{"formula": "film of TaMoN(001) [P4/nmm] on WSi2(001) [I4/mmm]", "xc": "ML-r2SCAN+rVV10", "remark": "this method failed a lab check", "W_sep [J/m²]": 2.5}
{"formula": "MnI", "sg": "#160", "xc": "ML-r2SCAN+rVV10", "shear modulus of elasticity [GPa]": 10}
{"formula": "amorphous SiO2–HfO2 dielectric stack incorporating a layer of Pb–La–O with cation fractions of 75% Pb and 25% La", "xc": "ML-r²SCAN", "remark": "a learned potential made the glass; this method failed a lab check; the HfO2 is largely crystalline", "threshold-voltage change (ΔV_TH) [V]": -0.85}
{"formula": "Li2Rh", "sg": "I4/mmm", "xc": "ML-r²SCAN", "incompressibility [GPa]": 51}